Estimated by a model fitted to DFT

With ML-r2SCAN+rVV10, we obtain for MnIr (112) [P4/mmm] deposited on YScO3 (100) [Pnma] (remark: this method failed a lab check: work of separation) a work of separation of 2.09 J/m².
Calculations on C2/c Cu6Sn5(001) on Cmcm DyCl3(001) with ML-r2SCAN+rVV10 (remark: this method failed a lab check: work of separation) yield a work of separation of 0.42 J/m².
With ML-r2SCAN+rVV10, we obtain for TaSi2 (10-10) [P6_422] deposited on Hf3Si2 (111) [P4/mbm] a work of separation of 3.71 J/m².
With ML-r2SCAN+rVV10, we obtain for KGa3 (112) [I-4m2] deposited on SrAgP (10-10) [P6_3/mmc] a work of separation of 1.12 J/m².
Calculations on Pnma Cr3C2(001) on P6/mmm SrPd5(10-10) with ML-r2SCAN+rVV10 yield a work of separation of 4.07 J/m².
Calculations on Zn2SnO4 (010) [Imma] [spinel (110)] deposited on RbTmS2 (10-14) [R-3m] with ML-r2SCAN+rVV10 yield a work of separation of 1.43 J/m².
Calculations on MnIr (101) [P4/mmm] deposited on Co2FeGa (100) [Fm-3m] with ML-r2SCAN+rVV10 yield a work of separation of 4.35 J/m².
Calculations on Al (100) [Fm-3m] deposited on CaTiO3 (010) [Pnma] with ML-r2SCAN+rVV10 (remark: this method failed a lab check: work of separation) yield a work of separation of 1.45 J/m².
Calculations on HoHg (110) [Pm-3m] deposited on AuZn (100) [Pm-3m] with ML-r2SCAN+rVV10 yield a work of separation of 2.49 J/m².
Calculations on LuIr2 (100) [Fd-3m] deposited on Ru (0001) [P6_3/mmc] with ML-r2SCAN+rVV10 yield a work of separation of 4.2 J/m².
Calculations on ScB2 (0001) [P6/mmm] deposited on Th (111) [Fm-3m] with ML-r2SCAN+rVV10 yield a work of separation of 4.82 J/m².
Calculations on Ni (111) [Fm-3m] deposited on SrGa4 (112) [I4/mmm] with ML-r2SCAN+rVV10 yield a work of separation of 2.84 J/m².